Estimated by a model fitted to DFT

When C at a site normally held by Mg and one P atom in place of a host Mg atom side by side in rock-salt MgO is calculated with surrogate HSE06, the pair binding energy for a Fermi level at the valence band's top is -0.3 eV.

We ran ML-HSE06 on the first-neighbour pair formed by one O atom in place of a host C atom and Li at an interstitial site in diamond and found that its charge-conserving binding energy for O_C(0) + Li_i(+1) → O_C–Li_i(+1) is 2.09 eV.

We ran estimated HSE06 on the first-neighbour pair formed by P occupying one O site and a single Ni interstitial in polar orthorhombic HfO2 and found that its complex binding energy for total charge +5 is -0.05 eV.

When a nearest-neighbor pair of substitutional tin on the zirconium sublattice and sulfur substituting for oxygen in zircon (ZrSiO4) is calculated with ML-HSE06, the binding energy (positive if they attract) (between neutral defects) is 0.47 eV.

When Mg on Zr's site next to W on Zr's site in baddeleyite (ZrO2) is calculated with ML-HSE06, the binding energy of the -1 complex is 0.61 eV.

When the Na-on-La substitution in the first coordination shell of substitutional Nb on the Al site in rhombohedral LaAlO3 is calculated with ML-estimated HSE06, the binding energy (positive if they attract) (Na_La(0) + Nb_Al(+2) → Na_La–Nb_Al(+2)) is 0.31 eV.

We ran surrogate HSE06 on the O_i defect as a nearest neighbour of substitutional C on the P site in zinc-blende InP and found that its binding energy (attraction positive) for C_P(-1) + O_i(0) → C_P–O_i(-1) is 0.44 eV.

We ran estimated HSE06 on a nearest-neighbor pair of substitutional Fe on the B sublattice and C at a N site in h-BN and found that its binding energy (positive if they attract) (between neutral defects) is 1.14 eV.